Surrogate-model predictions

formula & functional & remark & work of separation per unit area [J m⁻²] \\
\hline
ZrNi$_3$ (10$\bar{1}$0)/Ga (111) & surrogate r2SCAN+rVV10 & - & 3.23 \\
BiO$_2$ (100)/CdCN$_2$ (01$\bar{1}$2) & surrogate r2SCAN+rVV10 & - & 0.46 \\
V$_3$B$_4$ (001)/ScF$_3$ (110) & surrogate r2SCAN+rVV10 & this method failed a lab check: work of separation & 1.05 \\
Cu$_3$VSe$_4$ (110)/YScO$_3$ (100) & surrogate r2SCAN+rVV10 & - & 1.07 \\
Zr$_3$Ge (100)/Ir (100) & surrogate r2SCAN+rVV10 & - & 5.59 \\
I41md TaAs(001) on P63mc MgTe(11-20) & surrogate r2SCAN+rVV10 & this method failed a lab check: work of separation & 1.5 \\
Fm-3m HoS(100) on Pnma Sb2Se3(100) & surrogate r2SCAN+rVV10 & this method failed a lab check: work of separation & 0.94 \\
Ca (110)/CaZrO$_3$ (010) & surrogate r2SCAN+rVV10 & this method failed a lab check: work of separation & 1.43 \\